Estimates, from a fitted model

# ML-estimated thermal conductivity λ [W/(m K)]; ML-estimated linear thermal expansion coefficient [10⁻⁶/K]
Al2AgTe3I | 0.84 12.0
K2Y12Tl2Hg3Se23 | 0.85 11.9
RuS1.8816Pt0.0384 | 16.0 7.3
Lu2NbTe4 | 1.01 12.4
lutetium terbium silicide (Lu0.95Tb0.05Si2) (P6/mmm) | 25.3 13.0
Sb4I2O5 | 1.43 18.6
titanium cobalt nitride (TiCoN) | 12.3 8.6
scandium nickel oxide (ScNiO2) | 23.9 9.2
FPbS3SbSr | 0.72 17.2
europium tin oxide (Eu2SnO) | 1.46 19.1
Hf5Si2P2 | 8.7 8.9
mercury barium selenide (Hg0.91Ba0.09Se) (F-43m) | 0.490 8.7
Ge3Sb4O12 | 3.04 8.4
P2TeO6 | 3.17 14.7
GePbSe2 | 0.69 13.2
Tl3SbRuO5 | 1.64 15.1
lithium silver telluride (LiAgTe) | 0.92 22.2
holmium cobalt oxide (Ho1.95Co0.05O3) | 6.2 8.4
Cu2Si2Ag | 51 15.1
zirconium cobalt antimonide (Zr3Co3Sb4) | 6.1 10.0
HfGa4Ge2O12 | 3.99 3.8
IrLaOS2 | 3.59 10.1
N0.7C0.3 | 8.8 33.7
Ca12Ti3Pd2O22 | 1.98 12.8
Mn9CuSiAs8 | 2.47 14.8
Na3ScSb2O6 | 1.77 16.4
Rh0.67Se1.96S0.04 | 4.17 11.3
Cr2S4O11 | 3.95 14.3
Ga3Ag7GeSe10 | 0.315 8.3
GdISe | 1.37 15.5
Sn3Sb4O12 (I-43d) | 2.72 9.3
intermetallic PtBi3 | 8.9 13.8